Estimated by a model fitted to DFT

Formula & Space group & System & Functional & Remark & Result \\
\hline
ferroelectric orthorhombic HfO$_2$ & - & Sr-on-Hf substitution neighboring a W-on-Hf substitution & surrogate HSE06 hybrid DFT & shallow levels aren't counted & transition level above valence band (-6/-8) 5.96 eV \\
3C-SiC & F-43m & Ru on Si's site next to S on C's site & ML-predicted HSE06 hybrid DFT & - & binding energy (positive if they attract) (Fermi level at mid-gap) 0.17 eV \\
corundum Al$_2$O$_3$ & - & Co interstitial migration, q = +2 & ML-estimated r2SCAN meta-GGA & - & migration barrier 3.27 eV \\